Values estimated by a neural network for real and hypothetical materials (not calculations):

InxGa1−xAs (x = 0.6875)–Hg0.5625Zn0.4375S0.9375Te0.0625 heterointerface on a (001) GaAs substrate | ML-HSE06 with spin–orbit coupling (remark: this method failed a lab check) | conduction band discontinuity ΔEc (positive if higher in Hg0.5625Zn0.4375S0.9375Te0.0625): -0.3 eV
Al0.625Ga0.375As/In0.25Ga0.75As on InP(001) | ML-HSE06 with spin–orbit coupling (remark: this method failed a lab check) | conduction band discontinuity ΔEc (positive if higher in In0.25Ga0.75As): -0.7 eV
Al0.9375Ga0.0625As0.5P0.5–CdxMg1−xS (x = 0.5625) heterointerface on a (001) GaAs substrate | ML-HSE06 with spin–orbit coupling (remark: this method failed a lab check) | conduction band discontinuity ΔEc (positive if higher in Cd0.5625Mg0.4375S): -0.3 eV
AlxGa1−xN (x = 0.125)–HgO heterointerface on a (0001) GaN substrate | ML-HSE06 with spin–orbit coupling (remark: this method failed a lab check) | conduction band discontinuity ΔEc (positive if higher in HgO): -1.4 eV
AlAs1−xPx (x = 0.375)–GaAs1−xPx (x = 0.5625) heterointerface on a (110) ZnS substrate | ML-HSE06 with spin–orbit coupling (remark: this method failed a lab check) | conduction band discontinuity ΔEc (positive if higher in GaAs0.4375P0.5625): 0.6 eV
InAs1−xPx (x = 0.25)–In0.0625Al0.9375P0.125Sb0.875 heterointerface on a (110) AlAs0.0625Sb0.9375 substrate | ML-HSE06 with spin–orbit coupling (remark: this method failed a lab check) | conduction band discontinuity ΔEc (positive if higher in In0.0625Al0.9375P0.125Sb0.875): 1.4 eV
Al0.1875Ga0.8125P0.875Sb0.125–InxAl1−xP (x = 0.5) heterointerface on a (110) GaAs substrate | ML-HSE06 with spin–orbit coupling (remark: this method failed a lab check) | conduction band discontinuity ΔEc (positive if higher in In0.5Al0.5P): -0.1 eV
In0.3125Al0.375Ga0.3125Sb–InxGa1−xSb (x = 0.4375) heterointerface on a (001) GaSb substrate | ML-HSE06 with spin–orbit coupling (remark: this method failed a lab check) | conduction band discontinuity ΔEc (positive if higher in In0.4375Ga0.5625Sb): -0.4 eV
In0.3125Ga0.6875As0.4375Sb0.5625–In0.375Al0.625As0.375Sb0.625 heterointerface on a (110) GaSb substrate | ML-HSE06 with spin–orbit coupling (remark: this method failed a lab check) | conduction band discontinuity ΔEc (positive if higher in In0.375Al0.625As0.375Sb0.625): 0.7 eV
In0.6875Al0.0625Ga0.25P–HgxMg1−xS (x = 0.125) heterointerface on a (001) GaAs substrate | ML-HSE06 with spin–orbit coupling (remark: this method failed a lab check) | conduction band discontinuity ΔEc (positive if higher in Hg0.125Mg0.875S): 0.1 eV
GaAs0.125Sb0.875/In0.75Al0.25As on ZnTe(001) | ML-HSE06 with spin–orbit coupling (remark: this method failed a lab check) | conduction band discontinuity ΔEc (positive if higher in In0.75Al0.25As): -0.4 eV
Hg0.6875Cd0.0625Mg0.25S0.6875Te0.3125/GaSb on GaSb(110) | ML-HSE06 with spin–orbit coupling (remark: this method failed a lab check) | conduction band discontinuity ΔEc (positive if higher in GaSb): 0.9 eV
InxGa1−xP (x = 0.9375)–In0.75Al0.25As0.6875P0.3125 heterointerface on a (110) In0.3125Ga0.6875P substrate | ML-HSE06 with spin–orbit coupling (remark: this method failed a lab check) | conduction band discontinuity ΔEc (positive if higher in In0.75Al0.25As0.6875P0.3125): 0.0 eV
Al0.6875Ga0.3125As0.5P0.5/In0.1875Al0.8125As on InP(001) | ML-HSE06 with spin–orbit coupling (remark: this method failed a lab check) | conduction band discontinuity ΔEc (positive if higher in In0.1875Al0.8125As): 0.3 eV
AlAs1−xPx (x = 0.9375)–In0.25Al0.75As0.25P0.75 heterointerface on a (001) Si0.25Ge0.75 substrate | ML-HSE06 with spin–orbit coupling (remark: this method failed a lab check) | conduction band discontinuity ΔEc (positive if higher in In0.25Al0.75As0.25P0.75): 0.3 eV
In0.75Ga0.25As0.9375P0.0625–GaSb heterointerface on a (001) In0.81Al0.19As substrate | ML-HSE06 with spin–orbit coupling (remark: this method failed a lab check) | conduction band discontinuity ΔEc (positive if higher in GaSb): 0.9 eV
In0.25Al0.125Ga0.625N–InxAl1−xN (x = 0.375) heterointerface on a (0001) GaN substrate | ML-HSE06 with spin–orbit coupling (remark: this method failed a lab check) | conduction band discontinuity ΔEc (positive if higher in In0.375Al0.625N): 0.1 eV
InAs–In0.25Al0.75As0.125Sb0.875 heterointerface on a (001) GaSb substrate | ML-HSE06 with spin–orbit coupling (remark: this method failed a lab check) | conduction band discontinuity ΔEc (positive if higher in In0.25Al0.75As0.125Sb0.875): 1.4 eV
InxAl1−xSb (x = 0.9375)–AlxGa1−xSb (x = 0.4375) heterointerface on a (001) InAs substrate | ML-HSE06 with spin–orbit coupling (remark: this method failed a lab check) | conduction band discontinuity ΔEc (positive if higher in Al0.4375Ga0.5625Sb): 0.5 eV
ZnS1−xTex (x = 0.3125)–AlxGa1−xAs (x = 0.875) heterointerface on a (001) In0.375Ga0.625As substrate | ML-HSE06 with spin–orbit coupling (remark: this method failed a lab check) | conduction band discontinuity ΔEc (positive if higher in Al0.875Ga0.125As): 0.2 eV
InP1−xSbx (x = 0.4375)–InxAl1−xAs (x = 0.25) heterointerface on a (001) InAs substrate | ML-HSE06 with spin–orbit coupling (remark: this method failed a lab check) | conduction band discontinuity ΔEc (positive if higher in In0.25Al0.75As): 0.4 eV
In0.6875Ga0.3125As/AlAs0.25Sb0.75 on In0.75Al0.25As(001) | ML-HSE06 with spin–orbit coupling (remark: this method failed a lab check) | conduction band discontinuity ΔEc (positive if higher in AlAs0.25Sb0.75): 1.2 eV
In0.3125Ga0.6875As0.125Sb0.875/In0.4375Al0.5625As0.625P0.375 on GaSb(001) | ML-HSE06 with spin–orbit coupling (remark: this method failed a lab check) | conduction band discontinuity ΔEc (positive if higher in In0.4375Al0.5625As0.625P0.375): 0.2 eV
In0.125Al0.375Ga0.5N–InxGa1−xN (x = 0.125) heterointerface on a (0001) AlN substrate | ML-HSE06 with spin–orbit coupling (remark: this method failed a lab check) | conduction band discontinuity ΔEc (positive if higher in In0.125Ga0.875N): -0.4 eV